Q: What does ML-r2SCAN+rVV10 give for BiNb2S4 (space group C2)?
A: The enthalpy of formation is -1.09 eV atom⁻¹.

Q: What does ML-r²SCAN give for Cd2Si3Te7S (space group Cm)?
A: The enthalpy of formation is -0.25 eV atom⁻¹.

Q: What does ML-r2SCAN+rVV10, without spin-orbit coupling, averaged at 300 K, over all directions give for GaCrBiO6 (space group P42nm)?
A: The ⟨mh*⟩ is 3.3 m_0.

Task: estimate the ML-r2SCAN+rVV10 result for bilayer CsIO3 (remark: this method failed a lab check).
Answer: W_sep 0.439 J/m2

Task: estimate the ML-r2SCAN+rVV10 with HSE06 band edges result for R-3m RbHoSe2(11-20) on R-3m NaErS2(0001), fit 2 (remark: 4f levels left out).
Answer: band offset VBM(RbHoSe2) − VBM(NaErS2) 0.15 eV

Q: What does ML-r²SCAN give for the (105) surface of Ba6MgSi2 (space group Immm)?
A: The work function is 2.36 eV.

Task: estimate the ML-r²SCAN result for a CdBa/Al2O3 gate stack (remark: a learned potential made the glass).
Answer: work of separation W_sep without relaxation 1.92 J/m2

Q: What does ML-r2SCAN+rVV10 give for the (0 1 0) face of La4C (space group Cmce)?
A: The work function is 2.82 eV.

Q: What does ML-HSE06 give for Y4AlSi5O18 (space group Pm)?
A: The predicted energy band gap is 1.98 eV.

Q: What does ML-r²SCAN give for the (11-28) face of Fe3GaAl2 (space group P63/mmc)?
A: The work function is 4.36 eV.

Task: estimate the ML-r²SCAN result for K2CoO3 (space group Cmce).
Answer: rigidity modulus 20.0 GPa

Task: estimate the ML-r²SCAN result for AsVO5 (space group P212121).
Answer: static dielectric constant ε0 9.9

Task: estimate the ML-r²SCAN result for the neutral V_P defect in PB3 (space group Imma) (P-rich).
Answer: formation enthalpy 4.93 eV

Q: What does ML-r²SCAN give for Ca2SnGeN4 (space group Pmn21)?
A: The enthalpy of formation is -0.59 eV atom⁻¹.

Q: What does ML-r2SCAN+rVV10 with HSE06 band edges give for P6422 TaSi2(0001) on P-3m1 La2O3(01-11) (remark: this method failed a lab check)?
A: The electron injection barrier is 1.65 eV.

Task: estimate the ML-r2SCAN with hybrid band edges result for amorphous Ga0.5Zr0.5O1.5N0.17 on GaN (remark: a learned potential made the glass; this method failed a lab check).
Answer: CBO (Ga0.5Zr0.5O1.5N0.17 relative to GaN) 1.21 eV